Estimated by a model fitted to DFT

Ba3Nb2O8(01-12) [R-3m]/NaHoS2(10-14) [R-3m] interface by ML-estimated r2SCAN+rVV10 -> ideal work of separation 0.8 J/m²
Ag(001)/KCl(110) interface by ML-estimated r2SCAN+rVV10 (remark: this method failed a lab check: a work of adhesion's change between two substrates) -> ideal work of separation 0.44 J/m²
HfSe3(001) [P21/m]/SrZnF4(001) [I41/a] interface by ML-estimated r2SCAN+rVV10 -> ideal work of separation 0.26 J/m²
MoP(10-10) [P-6m2]/Pr2O2S(01-11) [P-3m1] interface by ML-estimated r2SCAN+rVV10 (remark: this method failed a lab check: work of separation) -> ideal work of separation 0.89 J/m²
CuZn(110) on Ti5Si3(10−10) (Mn5Si3 structure) by ML-estimated r2SCAN+rVV10 (remark: this method has passed no lab check, and failed one on pairs that react) -> ideal work of separation 3.48 J/m²
Pm-3n Cr3Si(111) on Fm-3m CaTe(100) by ML-estimated r2SCAN+rVV10 (remark: this method failed a lab check: work of separation) -> ideal work of separation 1.29 J/m²
ZrTe3(10-1) [P21/m]/Hf(0001) [P63/mmc] interface by ML-estimated r2SCAN+rVV10 -> ideal work of separation 2.71 J/m²
LiPd(10-10) [P-6m2]/CuAlTe2(110) [I-42d] interface by ML-estimated r2SCAN+rVV10 (remark: this method failed a lab check: work of separation) -> ideal work of separation 1.64 J/m²
Pt(100) [Fm-3m]/Y2BiO2(101) [I4/mmm] interface by ML-estimated r2SCAN+rVV10 -> ideal work of separation 2.57 J/m²
Ta2N(10-10) [P-31m]/Pd3B(001) [Pnma] interface by ML-estimated r2SCAN+rVV10 -> ideal work of separation 3.67 J/m²
Pnnm PtGe2(010) on R-3m TlSbTe2(0001) by ML-estimated r2SCAN+rVV10 (remark: this method failed a lab check: work of separation) -> ideal work of separation 0.52 J/m²
MgV2O6(10-1) [C2/m]/MoTe2(0001) [P63/mmc] interface by ML-estimated r2SCAN+rVV10 -> ideal work of separation 0.36 J/m²
TaNi3(010) [Pmmn]/HoHg(100) [Pm-3m] interface by ML-estimated r2SCAN+rVV10 -> ideal work of separation 3.9 J/m²
AlTi4N3(0001) [P63/mmc]/TiB(101) [Pnma] interface by ML-estimated r2SCAN+rVV10 -> ideal work of separation 4.59 J/m²
NaLuS2(0001) [R-3m]/HfSe2(0001) [P-3m1] interface by ML-estimated r2SCAN+rVV10 -> ideal work of separation 0.41 J/m²
Pm-3m CoGa(110) on P6222 TaGe2(10-10) by ML-estimated r2SCAN+rVV10 -> ideal work of separation 2.92 J/m²
TaC(100) [Fm-3m]/Hf3Te2(001) [I4/mmm] interface by ML-estimated r2SCAN+rVV10 -> ideal work of separation 0.7 J/m²
Pd(111)/Sn-ended Zr2SnC(0001) interface by ML-estimated r2SCAN+rVV10 (remark: this method has passed no lab check, and failed one on pairs that react) -> ideal work of separation 3.81 J/m²
NbSb2(001) [C2/m]/TmMg(100) [Pm-3m] interface by ML-estimated r2SCAN+rVV10 -> ideal work of separation 3.09 J/m²
R-3m PdCoO2(01-12) on Cc Ga2Se3(010) by ML-estimated r2SCAN+rVV10 (remark: this method failed a lab check: work of separation) -> ideal work of separation 0.85 J/m²
CoSi(111) [P213]/HoHg(111) [Pm-3m] interface by ML-estimated r2SCAN+rVV10 -> ideal work of separation 3.28 J/m²
ZrSi(010) [Cmcm]/Th2N2Te(101) [I4/mmm] interface by ML-estimated r2SCAN+rVV10 (remark: this method failed a lab check: work of separation) -> ideal work of separation 0.93 J/m²
Nb4N5(001) [I4/m]/K2SnCl6(100) [Fm-3m] interface by ML-estimated r2SCAN+rVV10 (remark: this method failed a lab check: work of separation) -> ideal work of separation 0.79 J/m²
AcH2(110) [Fm-3m]/VN(100) [Fm-3m] interface by ML-estimated r2SCAN+rVV10 -> ideal work of separation 1.45 J/m²
CaTi2O4(001) [Cmcm]/Mo3Ge(111) [Pm-3n] interface by ML-estimated r2SCAN+rVV10 -> ideal work of separation 2.25 J/m²
C2/m TaAs2(20-1) on Fm-3m TbN(100) by ML-estimated r2SCAN+rVV10 (remark: this method failed a lab check: work of separation) -> ideal work of separation 1.25 J/m²
Re(0001) [P63/mmc]/TaRu(101) [P4/mmm] interface by ML-estimated r2SCAN+rVV10 -> ideal work of separation 5.19 J/m²
La2Zr2O7(110) [Fd-3m]/AlSb(110) [F-43m] interface by ML-estimated r2SCAN+rVV10 -> ideal work of separation 0.71 J/m²
ScS(100) [Fm-3m]/CaF2(110) [Fm-3m] interface by ML-estimated r2SCAN+rVV10 (remark: this method failed a lab check: work of separation) -> ideal work of separation 0.97 J/m²
TbZn(111) [Pm-3m]/Hf(0001) [P63/mmc] interface by ML-estimated r2SCAN+rVV10 -> ideal work of separation 2.9 J/m²
BaAg5(11-21) [P6/mmm]/TbZn(110) [Pm-3m] interface by ML-estimated r2SCAN+rVV10 -> ideal work of separation 1.89 J/m²
P63/mmc Cr2AlC(10-10) on Fm-3m Ar(100) by ML-estimated r2SCAN+rVV10 (remark: this method failed a lab check: work of separation) -> ideal work of separation 0.18 J/m²